intermetallic Sc₂ZrZn (space group Imm2, #44) by ML-r²SCAN => predicted bandgap energy 0.00 eV
Al2IrNb (space group Amm2) by ML-r²SCAN => predicted bandgap energy 0.00 eV
BRuO₅F₃ (space group P4₂/m, #84) by ML-r²SCAN => predicted bandgap energy 1.19 eV
PbSnC₄N₂H₁₆I₆ (space group P1, #1) by ML-r²SCAN => predicted bandgap energy 1.86 eV
intermetallic BaNi₂Zn₂ (space group I4/mmm, #139) by ML-r²SCAN => predicted bandgap energy 0.00 eV
Li₂RbAsS₄ (space group I4̄2m, #121) by ML-r2SCAN+rVV10 => predicted bandgap energy 2.21 eV
BeGeTe₂ (space group Pm, #6) by ML-r²SCAN => predicted bandgap energy 0.55 eV
GdNaGe₂₈S₆Se₂₄ (space group Pm, #6) by ML-r²SCAN => predicted bandgap energy 1.06 eV